Estimates for ideal, clean interfaces

* film of orthorhombic ScGe(010) on tetragonal Cu2CdSnS4(001): ML-r2SCAN+rVV10 (remark: this method failed a lab check: work of separation) ideal work of separation 1.53 J m-2
* film of CsCl-type TbZn(100) on L21 Co2MnAl(110): ML-r2SCAN+rVV10 ideal work of separation 3.32 J m-2
* film of orthorhombic SrNbO3(100) on orthorhombic NiFe2O4(100) [spinel (110)]: ML-r2SCAN+rVV10 (remark: this method failed a lab check: work of separation) ideal work of separation 3.14 J m-2
* Im-3m W(110) on P-4m2 HgCdTe2(100) [zincblende (110)]: ML-r2SCAN+rVV10 (remark: this method failed a lab check: work of separation) ideal work of separation 2.13 J m-2
* film of hexagonal NbSi2(10-10) on TaN(10-10) [P-6m2]: ML-r2SCAN+rVV10 ideal work of separation 2.25 J m-2
* film of B2 HoMg(110) on orthorhombic CaTi2O4(001): ML-r2SCAN+rVV10 ideal work of separation 2.04 J m-2
* film of cubic YIr2(110) on cubic ScB12(110): ML-r2SCAN+rVV10 ideal work of separation 4.98 J m-2
* Fm-3m SnTe(100) on Fm-3m KBr(100): ML-r2SCAN+rVV10 ideal work of separation 0.34 J m-2
* C2/m Pt3Si(10-1) on Im-3m Mo(100): ML-r2SCAN+rVV10 ideal work of separation 4.78 J m-2
* film of cubic TaN(100) on trigonal Ta2C(0001): ML-r2SCAN+rVV10 ideal work of separation 3.88 J m-2
* Pm-3m PrHg(111) on I4/m Ti5Se4(100): ML-r2SCAN+rVV10 ideal work of separation 1.43 J m-2
* film of tetragonal TiGa3(101) on orthorhombic BaAg2(011): ML-r2SCAN+rVV10 ideal work of separation 1.62 J m-2
* film of antifluorite K2Te(110) on cubic TiNiSn(110): ML-r2SCAN+rVV10 ideal work of separation 0.98 J m-2
* film of tetragonal BaTe3(101) on rhombohedral SmSI(0001): ML-r2SCAN+rVV10 ideal work of separation 0.26 J m-2
* Co(0001) coating on SrSnO3(001) (orthorhombic perovskite structure): ML-r2SCAN+rVV10 (remark: this method failed a lab check: a work of adhesion's change between two substrates) ideal work of separation 2.16 J m-2
* film of stannite Cu2CdGeTe4(110) on pyrochlore Ca2Nb2O7(110): ML-r2SCAN+rVV10 ideal work of separation 0.38 J m-2
* P63/mmc NbSe2(0001) on P63/m Si3N4(10-10): ML-r2SCAN+rVV10 (remark: this method failed a lab check: work of separation) ideal work of separation 0.78 J m-2
* film of fcc Pd(110) on β-YSF(0001): ML-r2SCAN+rVV10 (remark: this method failed a lab check: work of separation) ideal work of separation 0.7 J m-2
* film of hexagonal MgB2(10-11) on rock-salt LiH(100): ML-r2SCAN+rVV10 (remark: this method failed a lab check: work of separation) ideal work of separation 0.97 J m-2
* film of trigonal TiSe2(0001) on rhombohedral TlSbTe2(11-20): ML-r2SCAN+rVV10 (remark: this method failed a lab check: work of separation) ideal work of separation 0.35 J m-2
* film of MAX-phase Ti2AlN(10-10) on rhombohedral RbDyO2(0001): ML-r2SCAN+rVV10 (remark: this method failed a lab check: work of separation) ideal work of separation 0.5 J m-2
* film of hexagonal SrPd5(10-10) on tetragonal ZnSnAs2(110): ML-r2SCAN+rVV10 (remark: this method failed a lab check: work of separation) ideal work of separation 2.68 J m-2
* film of tetragonal LaOF(101) on trigonal BaMg2Sb2(0001): ML-r2SCAN+rVV10 ideal work of separation 0.97 J m-2
* Fm-3m ErSb(100) on Pm-3m RuAl(100): ML-r2SCAN+rVV10 ideal work of separation 3.9 J m-2
* Pm-3m PrB6(111) on P63mc PbI2(0001) [4H polytype]: ML-r2SCAN+rVV10 (remark: this method failed a lab check: work of separation) ideal work of separation 0.27 J m-2
* film of cubic SrTl(110) on tetragonal AgGaSe2(110): ML-r2SCAN+rVV10 (remark: this method failed a lab check: work of separation) ideal work of separation 1.25 J m-2
* film of fcc Th(111) on cubic ZnSe(100): ML-r2SCAN+rVV10 (remark: this method failed a lab check: work of separation) ideal work of separation 1.83 J m-2
* film of orthorhombic Ca2SnO4(101) on cubic Ag2O(110): ML-r2SCAN+rVV10 ideal work of separation 1.49 J m-2
* film of hexagonal WSe2(0001) on orthorhombic LaFeO3(110): ML-r2SCAN+rVV10 ideal work of separation 0.4 J m-2
* film of hexagonal TiB2(10-12) on hexagonal Ti(10-11): ML-r2SCAN+rVV10 ideal work of separation 5.66 J m-2
* Fm-3m Pd(100) on Pmc21 AlInN2(100) [wurtzite (11-20)]: ML-r2SCAN+rVV10 (remark: this method failed a lab check: work of separation) ideal work of separation 2.55 J m-2
* film of cubic VN(100) on half-Heusler LiAlGe(110): ML-r2SCAN+rVV10 (remark: this method failed a lab check: work of separation) ideal work of separation 1.2 J m-2